Estimates for ideal, clean interfaces

cubic Rh (100) on top of tetragonal CsAuCl$_3$ (001) by ML-r2SCAN+rVV10 (remark: this method failed a lab check: work of separation) => ideal work of separation (W$_{sep}$) 0.45 J m⁻²
cubic Mo$_3$Ga (111) on top of cubic LaNi$_2$ (100) by ML-r2SCAN+rVV10 => ideal work of separation (W$_{sep}$) 3.63 J m⁻²
TiN(001) on Sr-ended SrMoO3(001) (cubic perovskite structure) by ML-r2SCAN+rVV10 (remark: this method has passed no lab check, and failed one on pairs that react) => separation work 0.91 J m⁻²
F-43m ZnTe(110) on P-3m1 Mg3Sb2(10-11) by ML-r2SCAN+rVV10 => ideal work of separation (W$_{sep}$) 0.34 J m⁻²
trigonal Ti$_2$O (01$\bar{1}$1) on top of tetragonal Nb$_3$B$_2$ (111) by ML-r2SCAN+rVV10 => ideal work of separation (W$_{sep}$) 4.39 J m⁻²
Ibam Ba2ZnAs2(010) on F-43m SiGe(110) by ML-r2SCAN+rVV10 => ideal work of separation (W$_{sep}$) 0.79 J m⁻²
film of Al$_3$Sc (111) on Nb-ended NbB$_2$ (0001) (aluminium diboride structure) by ML-r2SCAN+rVV10 (remark: this method has passed no lab check, and failed one on pairs that react) => separation work 4.02 J m⁻²
tetragonal TiAl (110) on top of hexagonal InGaO$_3$ (0001) by ML-r2SCAN+rVV10 (remark: this method failed a lab check: work of separation) => ideal work of separation (W$_{sep}$) 2.53 J m⁻²
tetragonal BaNb$_4$O$_6$ (100) on top of tetragonal TiAl$_3$ (001) by ML-r2SCAN+rVV10 => ideal work of separation (W$_{sep}$) 2.96 J m⁻²
cubic Fe$_4$N (100) on top of cubic HoTe (100) by ML-r2SCAN+rVV10 => ideal work of separation (W$_{sep}$) 2.18 J m⁻²
film of Sc (0001) on Ti$_2$N (111) (anti-rutile structure) by ML-r2SCAN+rVV10 (remark: this method has passed no lab check, and failed one on pairs that react) => separation work 3.01 J m⁻²
film of Au (001) on Sr$_2$TiO$_4$ (001) (K2NiF4 structure) by ML-r2SCAN+rVV10 (remark: this method failed a lab check: a work of adhesion's change between two substrates) => separation work 0.87 J m⁻²